Properties predicted by machine learning for materials that may not exist (not first-principles results)

We ran ML-DFT (r2SCAN) on monoclinic CaTaNbCuN4 (P21/m) and found that its interband ε2 (5 eV) is 6.39.

We ran ML-DFT (r2SCAN) on trigonal Cr6N (P-31m) and found that its interband ε2 (5 eV) is 9.4.